Output of a DFT surrogate for known or invented materials (not simulated directly)

Task: estimate the ML-DD-RSH-CAM result for Te on Ga's site in Ga2TeSe2 [I41md] (remark: further charges may be stable).
Answer: (-/0) level relative to the valence band maximum 1.22 eV

Task: estimate the ML-r²SCAN+rVV10 with HSE06 band edges result for Ge on S's site in Pm2S3 [R-3c] (remark: further charges may be stable; 4f levels left out).
Answer: (-/0) level relative to the valence band maximum 2.14 eV

Q: What does ML-HSE06 give for v_{Ca} in calcium mercury selenide (CaHgSe₂) [P3m1] (remark: further charges may be stable)?
A: The (-/0) level relative to the valence band maximum is 0.47 eV.

Task: estimate the ML-r²SCAN with HSE06 band edges result for N_{O} in Sr₂GeO₄ [Pna2₁] (remark: further charges may be stable).
Answer: (-/0) level relative to the valence band maximum 2.67 eV

Task: estimate the ML-HSE06 result for Biᵢ in Ba-In-Bi compound BaInBi [P3m1] (remark: further charges may be stable).
Answer: (-/0) level relative to the valence band maximum 0.19 eV

Task: estimate the ML-DD-RSH-CAM result for W_{Sb} in GeB₁₁Sb₅ [P4/nnc] (remark: further charges may be stable).
Answer: (-/0) level relative to the valence band maximum 0.77 eV

Task: estimate the ML-r²SCAN+rVV10 with HSE06 band edges result for Ni_{Sn} in LiAgCdSnSe₄ [Pc] (remark: further charges may be stable).
Answer: (-/0) level relative to the valence band maximum 0.73 eV

Task: estimate the ML-HSE06 result for Ni_{Al} in magnesium aluminum oxide (MgAl₂O₄) [Pnma] (remark: further charges may be stable).
Answer: (-/0) level relative to the valence band maximum 1.85 eV